According to ML-r2SCAN+rVV10, AgMg<sub>2</sub>AlS<sub>4</sub> (No. 121) (T/K = 300) has an isotopically pure κ<sub>ph</sub> of 3 W m-1 K-1.
At the ML-DFT (r2SCAN) level, Cd<sub>2</sub>SbNbO<sub>6</sub> (No. 14) (T/K = 300) shows an isotopically pure κ<sub>ph</sub> of 1.7 W m-1 K-1.
At the ML-DFT (r2SCAN) level, Sm<sub>4</sub>MnOS<sub>6</sub> (No. 186) (T/K = 300) shows an isotopically pure κ<sub>ph</sub> of 0.8 W m-1 K-1.
At the ML-DFT (r2SCAN) level, KH<sub>2</sub>S<sub>3</sub> (No. 2) (T/K = 300) shows an isotopically pure κ<sub>ph</sub> of 0.7 W m-1 K-1.
According to ML-DFT (r2SCAN), TlCuHfSe<sub>3</sub> (No. 108) has a direction-averaged phonon thermal conductivity of the isotopically pure crystal at 300 K from the Boltzmann transport equation with r2SCAN of 0.8 W m-1 K-1.
According to ML-r2SCAN+rVV10, VPSe3Te (C2/m) (at 300 K) has an isotopically pure κ<sub>ph</sub> of 2.9 W m-1 K-1.
According to ML-DFT (r2SCAN), KPu4P8Ir3S28 (P1) (at 300 K) has an isotopically pure κ<sub>ph</sub> of 1.0 W m-1 K-1.
According to ML-DFT (r2SCAN), Rb2TaOCl5 (I4mm) has a direction-averaged phonon thermal conductivity of the isotopically pure crystal at 300 K from the Boltzmann transport equation with r2SCAN of 0.7 W m-1 K-1.
At the ML-DFT (r2SCAN) level, BP (No. 216) (temperature: 300) shows a direction-averaged phonon thermal conductivity of the isotopically pure crystal at 300 K from the Boltzmann transport equation with r2SCAN of 323 W m-1 K-1.
According to ML-DFT (r2SCAN), IrO(OH) (Pmn21) (at 300 K) has an isotopically pure κ<sub>ph</sub> of 91 W m-1 K-1.
At the ML-DFT (r2SCAN) level, ordered Ta<sub>1.25</sub>Nb<sub>0.75</sub>O<sub>3</sub> (No. 1) shows a direction-averaged phonon thermal conductivity of the isotopically pure crystal at 300 K from the Boltzmann transport equation with r2SCAN of 13 W m-1 K-1.
At the ML-DFT (r2SCAN) level, Mg<sub>6</sub>GeO<sub>8</sub> (No. 146) shows a direction-averaged phonon thermal conductivity of the isotopically pure crystal at 300 K from the Boltzmann transport equation with r2SCAN of 13 W m-1 K-1.
According to ML-DFT (r2SCAN), Sr<sub>2</sub>Cu<sub>3</sub>O<sub>4</sub>Cl<sub>2</sub> (No. 139) (T/K = 300) has an isotopically pure κ<sub>ph</sub> of 4 W m-1 K-1.
At the ML-DFT (r2SCAN) level, Ca2Mg3Cd3S8 (Cmcm) (at 300 K) shows an isotopically pure κ<sub>ph</sub> of 1.9 W m-1 K-1.
According to ML-DFT (r2SCAN), CoPtSbO<sub>6</sub> (No. 102) (temperature: 300) has a direction-averaged phonon thermal conductivity of the isotopically pure crystal at 300 K from the Boltzmann transport equation with r2SCAN of 27 W m-1 K-1.
According to ML-r2SCAN+rVV10, Cu<sub>2</sub>Pd<sub>3</sub>PtO<sub>10</sub> (No. 36) (T/K = 300) has an isotopically pure κ<sub>ph</sub> of 18 W m-1 K-1.
According to ML-DFT (r2SCAN), Ca<sub>3</sub>Al<sub>2</sub>As<sub>4</sub> (No. 58) (T/K = 300) has an isotopically pure κ<sub>ph</sub> of 4 W m-1 K-1.
At the ML-DFT (r2SCAN) level, TlBi<sub>16</sub>Sc<sub>15</sub>O<sub>48</sub> (No. 146) (T/K = 300) shows an isotopically pure κ<sub>ph</sub> of 1.7 W m-1 K-1.
According to ML-DFT (r2SCAN), Sr<sub>2</sub>Cu<sub>2</sub>P<sub>3</sub>N<sub>7</sub> (No. 187) (temperature: 300) has a direction-averaged phonon thermal conductivity of the isotopically pure crystal at 300 K from the Boltzmann transport equation with r2SCAN of 5 W m-1 K-1.
According to ML-r2SCAN+U, V3Co2O8 (Pc) (at 300 K) has an isotopically pure κ<sub>ph</sub> of 8 W m-1 K-1.
According to ML-r2SCAN+rVV10, Mg2CdZnS4 (Pmn21) (at 300 K) has an isotopically pure κ<sub>ph</sub> of 9 W m-1 K-1.
According to ML-DFT (r2SCAN), CaHfN<sub>2</sub> (No. 166) (T/K = 300) has an isotopically pure κ<sub>ph</sub> of 15 W m-1 K-1.
At the ML-DFT (r2SCAN) level, YZnSbO (No. 166) (T/K = 300) shows an isotopically pure κ<sub>ph</sub> of 2.5 W m-1 K-1.
According to ML-r2SCAN+U, NaYSi<sub>2</sub>O<sub>6</sub> (No. 15) (T/K = 300) has an isotopically pure κ<sub>ph</sub> of 3.1 W m-1 K-1.